However they are worded, all statements below give machine-learned estimates of the named method's results, not calculations or measurements. Some random noise has been added.

The short answer is that the estimated r2SCAN interfacial dopant segregation energy for an extra hydrogen atom between lattice sites at the buried interface of NbGa3-covered SiGe (100) (remark: an idealized interface) is about -1.2 eV.
The association energy (neutral defects, energy cost of separating the pair) for the Ru<sub>Ga</sub>-Na<sub>i</sub> complex in cubic gallium arsenide, according to estimated HSE06, is 0.81 eV.
If you need the association energy (isolated defects minus complex) for neutral pair from neutral constituents for the Br–Si complex (Br_Ge–Si_Ge) in Ge, estimated HSE06 gives 0.4 eV.
Estimated pairing energy (isolated defects minus complex) for neutral pair from neutral constituents for the chlorine-tungsten pair (ClO–WGe) in rutile GeO$_2$ (estimated HSE06): 2.4 eV.
Q: What is the estimated HSE06 binding energy (positive if they attract) (between neutral defects) for a nearest-neighbor Ta_i–Sn_Ge pair in zinc blende Si0.5Ge0.5 (ordered alloy structure)? A: -0.1 eV.
Applied to tungsten (110) on Si-terminated cobalt monosilicide (111) (FeSi structure) with 9.0e14 atoms/cm² of nitrogen where the two meet (remark: not checked against measurements), estimated r2SCAN gives the work of separation as 2.08 J m⁻².
For a system consisting of the (Cd_{Ge} + N_{i}) complex in diamond-cubic Ge, the estimated HSE06 binding energy for neutral defects (energy cost of separating the pair) is 1.2 eV.
If estimated HSE06 is used for a pair of adjacent defects in single-layer molybdenum ditelluride comprising the hydrogen adatom and the Si_Te substitutional defect, the resulting defect-pair binding energy (all species neutral, positive for attraction) is about 2.15 eV.
Evaluating the relaxed adhesion energy (work per area to split the interface, minimized over which surface keeps the impurity) for the lead (111)/Ti-terminated pentatitanium trisilicide (10-11) (Mn5Si3 structure) boundary decorated with hydrogen impurities at 1.1e15 cm⁻² (remark: this method has passed no lab check, and failed one on pairs that react) with estimated r²SCAN+rVV10 gives about 1.0 J m⁻².
